formula & symmetry & theory & result \\
\hline
AsIO$_{4}$Pu & #15 & ML-DFT (r2SCAN) & ε$_{∞}$ 5.1 \\
(TeF6)(F2) & C2/m & ML-DFT (r2SCAN) & electronic contribution to the dielectric constant from r2SCAN 2.0 \\
Mg$_{2}$Ni$_{3}$O$_{8}$ & #12 & ML-r²SCAN+U and HSE06 & ε$_{∞}$ 6.4 \\
BaCd$_{2}$O$_{8}$V$_{2}$ & #142 & ML-hybrid DFT (HSE06) & ε$_{∞}$ 3.9 \\